Compound  Space group  Method  Remark  Result
amorphous Te58Zr25La17 oxide  -  ML-r²SCAN  a learned potential made the glass  static dielectric constant 18.6
Y6Mn5Co8Si9  C2/m  ML-r²SCAN  -  Drude plasma frequency 1.45 eV